{"compound": "interface of Ge0.03125Si0.96875 with Si (substrate: ZnS0.5Se0.5(110))", "method": "ML-HSE06 with spin–orbit coupling", "remark": "this method failed a lab check", "hole barrier from the first layer into the second [eV]": 0.03}
{"compound": "In0.5Al0.4375Ga0.0625As/Al0.4375Ga0.5625As0.5Sb0.5 on InP(001)", "method": "ML-HSE06 with spin–orbit coupling", "remark": "this method failed a lab check", "hole barrier from the first layer into the second [eV]": -0.45}